According to ML-DFT (r2SCAN), Cr<sub>10</sub>N<sub>9</sub> (P-6m2, no. 187) has a mean linear CTE at room temperature of 7 ppm/K.
At the ML-r2SCAN+rVV10 level, Rb7ZrMn3Se2S6 (P1) shows a predicted E<sub>gap</sub> of 1.3 eV.
According to an ML model of a dielectric-dependent hybrid + SOC, the β-AlGaO<sub>3</sub>/β-Ga<sub>2</sub>O<sub>3</sub> heterojunction, (001) orientation, at the in-plane lattice constant of β-Al<sub>0.5</sub>Ga<sub>1.5</sub>O<sub>3</sub> (remark: this method failed a lab check) has a conduction band lineup (β-Ga<sub>2</sub>O<sub>3</sub> measured from β-AlGaO<sub>3</sub>) of -0.9 eV.
According to ML-r2SCAN, quasi-harmonic to first order, CaAl (Cmcm) has a r²SCAN orientation-averaged coefficient of linear thermal expansion at room temperature of 16 ppm/K.
At the ML-r2SCAN with HSE06 band edges level, MoN on Si(001) (remark: this method failed a lab check) shows a Schottky barrier to the conduction band of 0.5 eV.
According to ML-DFT (r2SCAN), CdC<sub>4</sub>N<sub>2</sub>H<sub>4</sub>Cl<sub>2</sub> (C2/m, no. 12) has a high-frequency dielectric constant ε<sub>∞</sub> (r2SCAN) of 3.1.
At the ML-HSEsol level, Mg8Ga16Te16Se15O (P1) shows a predicted E<sub>gap</sub> of 2.1 eV.
At the ML-DFT (r2SCAN) level, the (110) surface of BaFeIn2 (Cmcm) shows a work function Φ of 2.6 eV.
According to ML-DFT (r2SCAN), the (11-1) surface of Na2CeCu2Se4 (C2/m) has a surface formation energy of 0.3 J/m2.
According to ML-DFT (r2SCAN), B<sub>10</sub>O<sub>9</sub>N<sub>4</sub> (P-6, no. 174) has an ε<sub>s</sub> of 3.9.
According to ML-r2SCAN+rVV10, MoSe<sub>2</sub>(0001) (P6<sub>3</sub>/mmc) on top of Xe(100) (Fm-3m) (remark: this method failed a lab check) has a W<sub>sep</sub> of 0.2 J/m2.
At the ML-r2SCAN+rVV10 level, GeTe<sub>3</sub>AtH<sub>7</sub>Cl<sub>8</sub>O<sub>3</sub> (P-1, no. 2) shows a hole eff. mass of 4 m₀.
According to ML-DFT (r2SCAN), a neutral Se vacancy in Cu3TaSe3S (R3m) (Se-rich) has an E<sub>f</sub> of 4.0 eV.
At the ML-DFT (r2SCAN) level, amorphous SiO<sub>2</sub>/HfO<sub>2</sub> with a mixed-oxide dipole layer (75% Ca, 25% Ga) (remark: a learned potential made the glass; this method failed a lab check; the HfO2 is largely crystalline) shows a V<sub>t</sub> shift of -0.66 V.
According to ML-r2SCAN with hybrid band edges, the Y<sub>2</sub>S<sub>3</sub>/GaN heterojunction (remark: a learned potential made the glass; this method failed a lab check) has a conduction-band offset ΔE<sub>c</sub> (Y<sub>2</sub>S<sub>3</sub> relative to GaN) of 0.9 eV.
According to ML-DFT (r2SCAN), Hf<sub>3</sub>Zr<sub>6</sub>Sn<sub>2</sub>Rh<sub>4</sub> (Amm2, no. 38) has a ΔE<sub>f</sub> of -0.7 eV atom⁻¹.
According to ML-r2SCAN with HSE06's shift, amorphous Bi47Ta23Hf21Zn9 oxide (remark: a learned potential made the glass; this method failed a lab check) has a predicted optical gap E<sub>opt</sub> from Tauc extrapolation of 3.8 eV.
At the ML-GW (G0W0@r2SCAN) level, CdZnGe2As4 (I-4) shows a predicted E<sub>gap</sub> of 0.7 eV.
According to ML-DFT (r2SCAN), La<sub>12</sub>S<sub>66</sub>Se<sub>22</sub> glass (remark: a learned potential made the glass) has a zero-frequency dielectric constant of 9.
According to ML-DFT (r2SCAN), Cs<sub>2</sub>SnAs<sub>2</sub>Se<sub>9</sub> (P2<sub>1</sub>, no. 4) has a high-frequency dielectric constant ε<sub>∞</sub> (r2SCAN) of 6.2.
According to ML-DFT (r2SCAN), La<sub>7</sub>Sc<sub>8</sub>CuSe<sub>24</sub> (P-1, no. 2) has a ΔE<sub>f</sub> of -2.0 eV atom⁻¹.
At the ML-r2SCAN+rVV10 level, KHC2O4 (P21/c) shows a predicted E<sub>gap</sub> of 3.4 eV.
According to ML-HSE06 + SOC, the Al<sub>0.875</sub>Ga<sub>0.125</sub>As<sub>0.875</sub>Sb<sub>0.125</sub>/AlGaAs (Al content 68.75%) heterojunction, (110) orientation, at the in-plane lattice constant of ZnS<sub>0.625</sub>Te<sub>0.375</sub> (remark: this method failed a lab check) has a valence band lineup (Al<sub>0.875</sub>Ga<sub>0.125</sub>As<sub>0.875</sub>Sb<sub>0.125</sub> measured from Al<sub>0.6875</sub>Ga<sub>0.3125</sub>As) of 0.2 eV.
At the ML-DFT (r2SCAN) level, Y<sub>2</sub>MgZr<sub>3</sub>N<sub>6</sub> (C2/m, no. 12) shows a plasma energy of 4.9 eV.